Q: What does ML-r²SCAN with HSE06 band edges give for La on Ba's site in Ba2SrWO6 (C2/m) (remark: further charges may be stable)?
A: The ε(+/0) − Ev is 3.81 eV.

Task: estimate the ML-r²SCAN with HSE06 band edges result for O vacancy in Sr6ZrO8 (Fm-3m) (remark: further charges may be stable).
Answer: ε(+/0) − Ev 4.22 eV

Q: What does ML-HSE06 give for S(O) in Ge₅O(VO₄)₆ (R3̄) (remark: further charges may be stable)?
A: The ε(+/0) − Ev is 1.83 eV.

Task: estimate the ML-r²SCAN with HSE06 band edges result for Oᵢ in Na₂Cd₃Si₃O₁₀ (C2/c) (remark: further charges may be stable).
Answer: ε(+/0) − Ev 1.01 eV

Task: estimate the ML-r²SCAN with HSE06 band edges result for Oᵢ in Cd₃(TaO₄)₂ (P2₁/c) (remark: further charges may be stable).
Answer: ε(+/0) − Ev 1.14 eV

Q: What does ML-DD-RSH-CAM give for Pm(Zn) in NaAgZnCl₄ (Imma) (remark: further charges may be stable; 4f levels left out)?
A: The ε(+/0) − Ev is 4.95 eV.

Q: What does ML-r²SCAN with HSE06 band edges give for Cd(Se) in ordered Cd₀.₅Zn₀.₅Se (Pna2₁) (remark: further charges may be stable)?
A: The ε(+/0) − Ev is 1.54 eV.

Task: estimate the ML-DD-RSH-CAM result for V(O) in PdSO₃ (C2/m) (remark: further charges may be stable).
Answer: ε(+/0) − Ev 1.08 eV

Task: estimate the ML-r²SCAN with HSE06 band edges result for Nb(Ti) in Ca₄TiN₄ (P1̄) (remark: further charges may be stable).
Answer: ε(+/0) − Ev 2.40 eV

Q: What does ML-DD-RSH-CAM give for Br(O) in As₂O₃ (P1̄) (remark: further charges may be stable)?
A: The ε(+/0) − Ev is 3.32 eV.

Task: estimate the ML-HSE06 result for Pt(Te) in Ba₂Sr₄Sc₆Te₁₅ (R3c) (remark: further charges may be stable).
Answer: ε(+/0) − Ev 0.32 eV

Task: estimate the ML-HSE06 result for Cl(S) in AlS (P6₃/mmc) (remark: further charges may be stable).
Answer: ε(+/0) − Ev 1.87 eV